ML-r²SCAN gives Ba3Co2Sn9 (space group Immm) a cohesive energy of 3.49 eV per atom.
ML-r2SCAN+rVV10 shifted to the HSE06 gap gives UCrAt4S4 (space group #52) a predicted absorption threshold measured from the band-gap energy of 0.168 eV.
ML-r²SCAN predicts that Pd6Al2Zn (space group P-62m) has an ε2^inter(2 eV) of 16.9.
ML-HSE predicts that LiCaLaWO6 (space group Pc) has a magnetization M of 0.000 μB per atom.